Fm-3m Pb(110) on Fm-3m CdF2(111) by ML-r²SCAN+rVV10 with HSE06 band edges (remark: this method failed a lab check) -> φBp 5.13 eV
Fm3̄m Pd (111)/Pna2₁ BeSiN₂ (010) contact by ML-r²SCAN+rVV10 with HSE06 band edges (remark: this method failed a lab check) -> φBp 2.58 eV
P63/mmc Ti(0001) on P4/mbm KAlF4(001), fit 2 by ML-r²SCAN+rVV10 with HSE06 band edges (remark: this method failed a lab check) -> φBp 4.48 eV
I4/m Ti₅Se₄ (110)/Pa3̄ ZnSe₂ (100) contact by ML-r²SCAN+rVV10 with HSE06 band edges (remark: this method failed a lab check) -> φBp 0.75 eV
Fm3̄m La (110)/Pnma InAlO₃ (100) contact, fit 2 by ML-r²SCAN+rVV10 with HSE06 band edges (remark: this method failed a lab check) -> φBp 4.07 eV
P4₂/mnm MoO₂ (100)/P4₁2₁2 SiO₂ (001) contact by ML-r²SCAN+rVV10 with HSE06 band edges (remark: this method failed a lab check) -> φBp 3.83 eV
Pnma NiSi (001)/Pa3̄ MgSe₂ (100) contact by ML-r²SCAN+rVV10 with HSE06 band edges (remark: this method failed a lab check) -> φBp 0.97 eV
R3̄m Sb (0001)/C2/c SnNb₂O₆ (111̄) contact, fit 2 by ML-r²SCAN+rVV10 with HSE06 band edges (remark: this method failed a lab check) -> φBp 1.60 eV
I4/mmm TiH₂ (101)/Fd3̄m Ca₂Ta₂O₇ (110) contact by ML-r²SCAN+rVV10 with HSE06 band edges (remark: this method failed a lab check) -> φBp 2.53 eV
Fm3̄m Al (100)/Pnnm FeAs₂ (101) contact, fit 2 by ML-r²SCAN+rVV10 with HSE06 band edges (remark: this method failed a lab check) -> φBp 0.62 eV
Fm3̄m Au (100)/P4/nmm WO₃ (001) contact, fit 2 by ML-r²SCAN+rVV10 with HSE06 band edges (remark: this method failed a lab check) -> φBp 2.04 eV
P6₃/mmc Mo₂GaC (0001)/Pm3̄m BaZrO₃ (100) contact by ML-r²SCAN+rVV10 with HSE06 band edges (remark: this method failed a lab check) -> φBp 3.57 eV
Fm3̄m InTe (111)/I4/mmm Bi₂O₂Se (103) contact by ML-r²SCAN+rVV10 with HSE06 band edges (remark: this method failed a lab check) -> φBp 1.43 eV
Fm-3m Al(110) on P42/mnm SnO2(100), fit 3 by ML-r²SCAN+rVV10 with HSE06 band edges (remark: this method failed a lab check) -> φBp 3.42 eV
P6₃/mmc Ti₃Al (0001)/F4̄3m CdS (110) contact by ML-r²SCAN+rVV10 with HSE06 band edges (remark: this method failed a lab check) -> φBp 2.25 eV
C2/m NbAs₂ (001)/Pnma SrHfO₃ (001) contact by ML-r²SCAN+rVV10 with HSE06 band edges (remark: this method failed a lab check) -> φBp 4.40 eV
P6/mmm NdGa₂ (0001)/P4₂/n Ag₄SiO₄ (110) contact by ML-r²SCAN+rVV10 with HSE06 band edges (remark: this method failed a lab check; 4f levels left out) -> φBp 1.63 eV
P3̄m1 Ti₂O (0001)/Pm3̄m BaZrO₃ (100) contact by ML-r²SCAN+rVV10 with HSE06 band edges (remark: this method failed a lab check) -> φBp 4.24 eV
P4₁32 Nb₃Al₂C (110)/Fm3̄m PbSe (100) contact by ML-r²SCAN+rVV10 with HSE06 band edges (remark: this method failed a lab check) -> φBp 0.40 eV
P6₃/mmc V₂AlC (0001)/Fm3̄m GeTe (100) contact by ML-r²SCAN+rVV10 with HSE06 band edges (remark: this method failed a lab check) -> φBp 0.07 eV
Pa3̄ CuS₂ (100)/C2 BaTi₂O₅ (101̄) contact by ML-r²SCAN+rVV10 with HSE06 band edges (remark: this method failed a lab check) -> φBp 1.74 eV
P6₃/mmc Re (0001)/Fm3̄m Na₂Se (111) contact by ML-r²SCAN+rVV10 with HSE06 band edges (remark: this method failed a lab check) -> φBp 2.73 eV
P-62m TaN(10-11) on Fm-3m GeTe(100) by ML-r²SCAN+rVV10 with HSE06 band edges (remark: this method failed a lab check) -> φBp -0.04 eV
C2/m CuAl(001) on P-42m AgIn5Se8(001) by ML-r²SCAN+rVV10 with HSE06 band edges (remark: this method failed a lab check) -> φBp 1.09 eV
P6₃/mmc Co (0001)/P6₃mc AlN (112̄0) contact by ML-r²SCAN+rVV10 with HSE06 band edges (remark: this method failed a lab check) -> φBp 2.91 eV
Fd3̄m LaPt₂ (111)/R3̄c Al₂O₃ (112̄3) contact, fit 2 by ML-r²SCAN+rVV10 with HSE06 band edges (remark: this method failed a lab check) -> φBp 4.74 eV
I-4 Ni3P(110) on Fm-3m Li2O(111) by ML-r²SCAN+rVV10 with HSE06 band edges (remark: this method failed a lab check) -> φBp 2.58 eV
R3̄m PtCoO₂ (0001)/Fm3̄m Rb₂PbCl₆ (111) contact by ML-r²SCAN+rVV10 with HSE06 band edges (remark: this method failed a lab check) -> φBp 2.58 eV
P3̄m1 HfTe₂ (0001)/I4̄2d CuGaTe₂ (103) contact by ML-r²SCAN+rVV10 with HSE06 band edges (remark: this method failed a lab check) -> φBp 0.21 eV
P6̄m2 TaN (101̄0)/P6₃/mmc Mg₃BN₃ (101̄0) contact by ML-r²SCAN+rVV10 with HSE06 band edges (remark: this method failed a lab check) -> φBp 1.29 eV
P6/mmm TaB₂ (101̄1)/P3̄m1 CaMg₂N₂ (101̄1) contact by ML-r²SCAN+rVV10 with HSE06 band edges (remark: this method failed a lab check) -> φBp 1.51 eV
P4/mmm FePt(001) on Fm-3m SrTe(100) by ML-r²SCAN+rVV10 with HSE06 band edges (remark: this method failed a lab check) -> φBp 1.54 eV